According to an ML model of a dielectric-dependent hybrid + SOC, Y0.5Bi0.5Al0.25In0.75O3/KNbO3 on Ba0.5Pb0.5Hf0.75Sn0.25O3(001) (remark: this method failed a lab check) has a ΔEv (Y0.5Bi0.5Al0.25In0.75O3 relative to KNbO3) of 0.4 eV.
According to ML-r2SCAN+rVV10 on a learned potential's paths, Ge migration by the vacancy mechanism in GeTe [P-3m1] (path: the easiest) has a migration barrier of 1.2 eV.